Estimated by a model fitted to DFT

Pt2Te3(0001)/SrF2(111) by surrogate r²SCAN+rVV10 (remark: this method failed a lab check: work of separation) → work of interfacial separation 0.3 J m⁻²
Cr2AlC(0001)/AlAsO4(10-12) by surrogate r²SCAN+rVV10 (remark: this method failed a lab check: work of separation) → work of interfacial separation 2.8 J m⁻²
LuRh2(111)/TaS2(0001) by surrogate r²SCAN+rVV10 → work of interfacial separation 2.5 J m⁻²
I4/mcm Ni2B(101) on Pm-3m Ca3PN(110) by surrogate r²SCAN+rVV10 (remark: this method failed a lab check: work of separation) → work of interfacial separation 2.1 J m⁻²
TmAu(110)/CdUO4(010) by surrogate r²SCAN+rVV10 (remark: this method failed a lab check: work of separation) → work of interfacial separation 2.4 J m⁻²
Ag2BaGeS4(110)/Te2O5(100) by surrogate r²SCAN+rVV10 → work of interfacial separation 1.1 J m⁻²
P63/mmc TiSe(10-10) on F-43m CdTe(100) by surrogate r²SCAN+rVV10 (remark: this method failed a lab check: work of separation) → work of interfacial separation 1.1 J m⁻²
PtSn2(110)/LaCu2(10-10) by surrogate r²SCAN+rVV10 → work of interfacial separation 2.1 J m⁻²